{"formula": "Co13 Ni3", "sg": "Amm2, No. 38", "xc": "ML-r2SCAN meta-GGA", "maximum sphere-projected spin moment [Bohr magnetons]": 2.1}